ML-r2SCAN predicts that the Zn–Ni antisite pair in Zn2NiBa2 (space group R-3m, #166) (charge: 0) has an energy to exchange two nearby atoms of 0.49 eV.
ML-r2SCAN+rVV10 with HSE06 band edges predicts that ML bismuth telluride contacted by cadmium(10-10) (remark: this method failed a lab check) has an electron barrier of -0.74 eV.
ML-r2SCAN+rVV10 predicts that Cs2P3 (space group Fmmm, #69) has a mean lattice thermal conductivity with one isotope of each element at 300 K by the Boltzmann equation in r2SCAN of 0.69 W/(m K).
ML-r2SCAN+rVV10 predicts that the tin(110)/copper(111) interface (remark: this method failed a lab check) has a work of separation of 2.15 J/m².
ML-r2SCAN+rVV10 predicts that Ga11Li4Sb (space group I4/mmm, #139) has a shear modulus of 29.3 GPa.
ML-r2SCAN gives the (100) facet of Pd7RuSi4 (space group P-43m, #215) a work function of 4.65 eV.
ML-r2SCAN predicts that AuPt2SrB (space group P4mm, #99) has a phonon-limited resistivity at 300 K of 8.8 μΩ cm.
ML-r2SCAN+rVV10 gives La3Ba2S6 (space group C2/m, #12) a plasma frequency of 2.18 eV.
ML-r2SCAN predicts that amorphous SiO2/HfO2 with an oxide layer of 75% Zr and 25% Mg (remark: a learned potential made the glass; this method failed a lab check; the HfO2 is largely crystalline) has a threshold shift of -0.137 V.
ML-r2SCAN+U gives Zr(SeO3)2 (space group P21/c) (remark: without LO-TO splitting) a highest zone-center phonon of 922 cm⁻¹.
ML-r2SCAN gives AlAg8Mg2 (space group Immm, #71) a plasma frequency of 6.68 eV.
ML-r2SCAN+rVV10 predicts that the (110) facet of SnIn2MgP4 (space group Pmn2_1, #31) has an ionization energy of 5.56 eV.